Wherever a method is named below, the value is a machine-learned estimate of what it would give, not a calculation or measurement. Some random noise has been added.

The ML-HSE06 result for the pair binding energy (neutral charge states, negative if unbound) of a pair of adjacent defects in monolayer WSe2 comprising substitutional Sc on the W site and an adsorbed N atom is about 0.9 eV.
Using ML-HSE06, we find that the pair binding energy (energy of the isolated neutral defects minus that of the neutral pair) for the nearest-neighbour configuration of substitutional Mg on the Al site and the Zn interstitial in wurtzite AlN is 5.5 eV.
ML-r2SCAN | an extra Ru atom between lattice sites at the Ge(110) face beneath a layer of C49-TiSi2 (remark: an idealized interface) | energy of segregation (dopant at the optimal interface site minus dopant in the semiconductor) | -2.9 eV
ML-r2SCAN+rVV10 puts the relaxed separation work (lower of the values for leaving the impurity on the film or on the substrate) for an interface holding B at an areal density of 5.2 nm^-2 between Rh(111) and TiO2(110) (rutile structure) (remark: this method failed a lab check: a work of adhesion's change between two substrates) at 2.3 J/m2.
Going by ML-HSE06, the neutral-pair binding energy for an empty Ti lattice site immediately neighbouring B occupying one Ti site in TiO2 (P42/mnm) should be about -0.59 eV.
For monoclinic ZrO2 with vanadium at a site normally held by Zr sitting right next to the Ni_i defect (remark: all defects neutral), the defect-pair binding energy at the ML-HSE06 level of theory is 1.0 eV.
In ML-r2SCAN, the segregation energy (dopant energy at the best interface site minus that inside the semiconductor) associated with the WSi2/Si(001) heterointerface hosting the Bi-on-Si substitution (remark: an idealized interface) is -0.5 eV.
As for substitutional Sb on the Ge site and a single Cl atom replacing O in adjacent positions in the rutile GeO2 lattice (remark: all defects neutral), the defect-pair binding energy with ML-HSE06 comes out at about 0.0 eV.
For a single Ni interstitial located at the Ge(111)/Ir2Si (Co2Si type) boundary (remark: an idealized interface), ML-r2SCAN gives the segregation energy (minimum dopant energy over interface sites minus its energy within the semiconductor) as -1.95 eV.
Turning to Re occupying one Si site and N substituting for C on neighbouring sites in 3C-SiC (remark: all defects neutral), the ML-HSE06 defect-pair binding energy amounts to 2.11 eV.
ML-HSE06 predicts the defect-defect binding energy for Zr at an interstitial site paired with S substituting for O at nearest-neighbour distance in polar orthorhombic HfO2 (remark: all defects neutral) to be 1.03 eV.
In the ML-HSE06 description of a monovacancy with one Ge and two N substituted in its first shell in Si (remark: all defects neutral), the cumulative binding energy is about 5.4 eV.
